Approximate values from a learned model

1. MgGaB6 (Cmce): ML-r²SCAN+rVV10 shear modulus 126 GPa
2. HfZr2Ru3 (No. 164): ML-r²SCAN shear modulus 97 GPa
3. Mg3V3O2N4 (P-3m1): ML-r²SCAN shear modulus 167 GPa
4. NaHf3Zr4Tc16 (No. 156): ML-r²SCAN shear modulus 38 GPa
5. La3Ni2Al7 (No. 166): ML-r²SCAN shear modulus 54 GPa
6. BaBr4 (No. 2): ML-r²SCAN+rVV10 shear modulus 8 GPa
7. Sc4CoCr (No. 123): ML-r²SCAN shear modulus 40 GPa
8. CsCdBSe3 (No. 79): ML-r²SCAN+rVV10 shear modulus 8 GPa